Estimated by a model fitted to DFT

P63/mmc Ho(10-10) on C2/m Nb6C5(110) by ML-predicted r2SCAN+rVV10 => ideal work of separation 4 J/m²
Mo2N (001) grown on AgLaOS (102) by ML-predicted r2SCAN+rVV10 (remark: this method failed a lab check: work of separation) => ideal work of separation 1.6 J/m²
SrMg (111) grown on LaP (100) by ML-predicted r2SCAN+rVV10 (remark: this method failed a lab check: work of separation) => ideal work of separation 1.1 J/m²
Fm-3m ZrC(100) on I-42d AgGaS2(101) by ML-predicted r2SCAN+rVV10 (remark: this method failed a lab check: work of separation) => ideal work of separation 1.1 J/m²